Surrogate-model predictions for real and hypothetical materials (not first-principles results).

Crystal, Symmetry, System, Method, Remark, Result
Sc11Nb3O24, P1, -, ML-r2SCAN, without LO-TO splitting, highest optical phonon frequency at Γ 807 1/cm
SrCuInP2, C2/m, O on P's site, ML-HSE06, further charges may be stable, (1+/0) donor level above the valence band 0.48 eV
CaCdAlAsS2, "R3m, No. 160", -, ML-r2SCAN+rVV10, without LO-TO splitting, highest optical phonon frequency at Γ 428 1/cm
"interface of CaHfO3 with CaSnO3, (001) orientation, at the in-plane lattice constant of KTaO3", -, -, an ML model of a dielectric-dependent hybrid with spin–orbit coupling, this method failed a lab check, valence band discontinuity ΔEv (positive if higher in the first layer) 0.37 eV
HfGe2/In2AsP(001) interface, -, -, ML-r2SCAN, -, interfacial energy -0.02 J/m2
LuBiO4, "C2/c, No. 15", "(201) facet, from the bulk band edges", ML-HSE06, -, ionization energy 7.67 eV
Zr2Zn3Fe, "Pn-3m, No. 224", "neutral vacant Zr site, Zr-rich", ML-r2SCAN, -, formation energy E_f 2.31 eV
I-42d ZnGeP2(110) contacted by Pm-3n Nb3Ge(100), -, -, ML-r2SCAN+rVV10 with HSE06 band edges, this method failed a lab check, electron barrier height 1.09 eV
NiTa4S8, "P63/mmc, No. 194", -, ML-r2SCAN, without LO-TO splitting, highest optical phonon frequency at Γ 400 1/cm
amorphous Si81Ca19 oxide, -, -, an ML model of a learned potential, -, density (d) 2.42 g/cm3
"interface of In0.375Ga0.625As0.8125Sb0.1875 with In0.8125Ga0.1875P, (001) orientation, at the in-plane lattice constant of InP", -, -, ML-HSE06 with spin–orbit coupling, this method failed a lab check, conduction band discontinuity ΔEc (positive if higher in the second layer) 0.28 eV
a-(TiO2)0.447(Al2O3)0.164(B2O3)0.151(SiO2)0.237, -, -, ML-r2SCAN, a learned potential made the glass, total dielectric constant (electronic + ionic) 9.1
amorphous Sn12Se88, -, -, ML-r2SCAN with HSE06's shift, a learned potential made the glass; this method failed a lab check, predicted E_Tauc 1.34 eV
Na(110)/NbB(111) stack, -, -, ML-r2SCAN+rVV10, this method failed a lab check, work of separation 1.30 J/m2
Ba2TiGeN4, "Pca21, No. 29", -, ML-r2SCAN, -, predicted band gap 2.62 eV
Sr3CaS4, "Cmmm, No. 65", -, ML-r2SCAN+rVV10, -, incompressibility 56 GPa